crystal; space group; system; theory; remark; result
MnHfO4; P2/c, no. 13; -; ML-r²SCAN+U; without LO-TO splitting; highest phonon wavenumber at q = 0 (without LO–TO splitting) 781 cm^-1
Ta4Nb2Ni9O24; Pbam, no. 55; Ni-on-Nb antisite defect (NiNb); ML-r²SCAN with HSE06 band edges; further charges may be stable; transition level ε(−/0) measured from the VBM 1.01 eV
TiTe; P21/c; -; ML-r²SCAN+rVV10; -; estimated bandgap 0.00 eV
A15 W (110)/SiC2N4 (110) Schottky contact; -; -; ML-r²SCAN+rVV10 with HSE06 band edges; this method failed a lab check; n-type Schottky barrier height 2.84 eV
MgGaIn; F-43m; (210) surface; ML-r²SCAN; -; surface energy σ 0.72 J/m²
NZP-type SrZr4(PO4)6; -; Sr/Zr site exchange, charge: 0; ML-r²SCAN; -; antisite pair formation energy (nearby sites) 3.66 eV
Y74P18B8 glass; -; -; ML-r²SCAN; "a learned potential made the glass; the modulus is about 15% above a fully relaxed glass's"; Young's modulus E 55 GPa
monolayer PbI2 on TiN(110); -; -; ML-r²SCAN+rVV10 with HSE06 band edges; this method failed a lab check; n-type Schottky barrier height 0.61 eV
63.5TiO2-32.3SiO2-4.2Sc2O3 glass (mol%); -; -; ML-r²SCAN; a learned potential made the glass; estimated bandgap with tail states 2.99 eV
Ba6AuAs2N; P2_1/c, no. 14; -; ML-r²SCAN+rVV10; -; ħω_p 0.67 eV
CuAu4Be; P4/mmm; -; ML-r²SCAN; -; shear modulus of elasticity 26.7 GPa
Cs7V3In3Br3O14; P2_1, no. 4; -; ML-r²SCAN; -; electronic contribution to the dielectric constant 2.97
FeAlSe3; Ama2, no. 40; -; ML-r²SCAN and r²SCAN+rVV10; -; static dielectric constant κ 10.1
InP0.875As0.125/Ga0.875In0.125P interface, (001) orientation, at the in-plane lattice constant of GaAs; -; -; ML-HSE06 with spin–orbit coupling; this method failed a lab check; valence band offset of the first layer with respect to the second layer 0.14 eV
Ge; R-3m, no. 166; dilute limit of Rh doping; ML-r²SCAN+rVV10; -; solution enthalpy referenced to the pure solute element 0.23 eV
pyrochlore Nd2Ti2O7; -; -; ML-r²SCAN, quasi-harmonic to first order; -; mean linear thermal expansion coefficient at 300 K from r2SCAN 13.0 ×10⁻⁶ K⁻¹
Sc2ZrWOs4; Pm, no. 6; -; ML-r²SCAN; -; ħω_p 3.87 eV
VNi2Ga on 4H-SiC(0001); -; -; ML-r²SCAN with HSE06 band edges; this method failed a lab check; n-type Schottky barrier height 1.01 eV
(101)-oriented VS2I2 surface; C2/m, no. 12; -; ML-r²SCAN+D4; -; surface energy σ 0.15 J/m²
YNi on CdS(10-10); -; -; ML-r²SCAN with HSE06 band edges; this method failed a lab check; n-type Schottky barrier height -0.13 eV
(110)-oriented HgSb2 surface; Pna2_1, no. 33; from the bulk band edges; ML-HSE; -; ionization potential (IP) 4.66 eV
Ag2SiSe2Sn; P2221; (010) surface; ML-r²SCAN; -; surface energy σ 0.28 J/m²
ScTaFe3Ni; P63mc; (21-30) surface; ML-r²SCAN; -; work function 3.82 eV
Sr3ScAlN4; Pnna; Sc on Al's site; ML-r²SCAN with HSE06 band edges; further charges may be stable; transition level ε(0/+) measured from the VBM 0.17 eV